Estimated by a model fitted to DFT

## 4H-SiC (P63mc), oxygen interstitial beside nitrogen replacing a silicon atom
surrogate HSE06 results
energy released by the reaction N_Si(-1) + O_i(0) → N_Si–O_i(-1): 2.45 eV

## monoclinic ZrO2 (P21/c), P_Zr-V_Zr complex
surrogate HSE06 results
charge-neutral pair binding energy: 3.53 eV

## cassiterite (SnO2), Cl_O-Te_O complex
ML-predicted HSE06 results
binding energy (positive if they attract) (Cl_O(+1) + Te_O(+6) → Cl_O–Te_O(+7)): -1.16 eV

## monoclinic HfO2, H at an interstitial site next to the Mn_i defect
surrogate HSE06 results
binding energy when E_F lies at the conduction band's bottom: 0.06 eV

## HfZrO4 (Pc), La in place of one Zr atom next to a F_i interstitial, an ordered alloy
estimated HSE06 results
binding energy (positive if they attract) (La_Zr(0) + F_i(+1) → La_Zr–F_i(+1)): 1.44 eV

## wurtzite AlN, C on Al's site next to S on N's site
surrogate HSE06 results
binding energy of the -2 complex: 3.73 eV

## C (Fd-3m), Co on the C sublattice immediately neighbouring the N_i defect
estimated HSE06 results
binding energy of the pair in charge state +1: 2.66 eV

## wurtzite GaN, complex of a Be atom at an interstitial site and a F_i interstitial
surrogate HSE06 results
E_B (neutral): 4.14 eV

## α-Al2O3 (R-3c), C in place of one Al atom next to a Li atom occupying an Al site
ML-predicted HSE06 results
binding energy associated with C_Al(0) + Li_Al(-2) → C_Al–Li_Al(-2): 0.59 eV

## wurtzite ZnO, substitutional S on the O site as a nearest neighbour of N substituting for O
ML-predicted HSE06 results
E_B (neutral): 0.19 eV

## zinc-blende GaAs (F-43m), In in place of one Ga atom paired with a Sn_Ga substitution
ML-predicted HSE06 results
binding energy (positive if they attract) (between neutral defects): -0.02 eV

## bulk hexagonal BN, Al_B substitutional defect paired with one Co atom in an interstitial position at nearest-neighbour distance
estimated HSE06 results
binding energy (positive if they attract) (Fermi level at the valence band's top): 0.43 eV

## β-Ga2O3, interstitial Ga paired with an O atom at an interstitial site
estimated HSE06 results
fixed-charge binding energy (q = +1): 3.6 eV

## 3C-GaP, substitutional La on the Ga sublattice next to substitutional Y on the Ga sublattice
ML-predicted HSE06 results
binding energy for E_F pinned at the valence band's top: -0.05 eV

## diamond cubic silicon, vanadium at an interstitial site adjacent to substitutional Bi
ML-hybrid DFT (HSE06) results
Eb (neutral pair from neutral constituents, positive means attraction): 0.55 eV

## crystalline InGaZnO4, with Ga and Zn ordered in rows, Cd_In-F_O pair
ML-predicted HSE06 results
binding energy with the Fermi level at the conduction band's bottom: 0.61 eV